Task: estimate the ML-HSE06 + spin-orbit coupling result for In0.625Ga0.375As0.6875P0.3125/Cd0.75Mg0.25Se0.9375Te0.0625 on GaAs(110) (remark: this method failed a lab check).
Answer: hole barrier from the first layer into the second 0.69 eV

Q: What does ML-HSE06 + spin-orbit coupling give for the junction between GaN and In$_{0.3125}$Al$_{0.25}$Ga$_{0.4375}$N on In$_{0.3125}$Al$_{0.25}$Ga$_{0.4375}$N(10$\bar{1}$0) (remark: this method failed a lab check)?
A: The hole barrier from the first layer into the second is 0.06 eV.

Task: estimate the ML-HSE06 + spin-orbit coupling result for the junction between Al$_{0.4375}$Ga$_{0.5625}$As and Si$_{0.65625}$Ge$_{0.34375}$ on Si(110) (remark: this method failed a lab check).
Answer: hole barrier from the first layer into the second -0.11 eV

Task: estimate the ML-HSE06 + spin-orbit coupling result for In0.6875Al0.0625Ga0.25P/In0.125Al0.875P on GaAs(001) (remark: this method failed a lab check).
Answer: hole barrier from the first layer into the second 0.39 eV